Estimated by a model fitted to DFT

According to ML-estimated HSE06 hybrid DFT, Cu in an interstitial position next to a Se substitutional in diamond cubic Si in #227 (remark: shallow levels aren't counted) has a transition level below conduction band (+2/+1) of 1.03 eV. At the ML-predicted HSE06 hybrid DFT level, the O self-interstitial next to Cu in an interstitial position in corundum (Al2O3) (remark: shallow levels aren't counted) shows a transition level below conduction band (+1/0) of 4.37 eV. At the ML-predicted HSE06 hybrid DFT level, Ag on Zr's site next to C on O's site in monoclinic ZrO2 in P21/c (remark: shallow levels aren't counted) shows a transition level below conduction band (+5/+4) of 4.26 eV. At the ML-predicted HSE06 hybrid DFT level, K in an interstitial position next to substitutional Mg on the Hf site in monoclinic HfO2 in #14 (remark: shallow levels aren't counted) shows a transition level below conduction band (+1/-1) of 4.64 eV. According to ML-estimated HSE06 hybrid DFT, substitutional Bi on the C site next to substitutional As on the Si site in 4H-SiC in #186 (remark: shallow levels aren't counted) has a transition level below conduction band (+2/0) of 1.18 eV.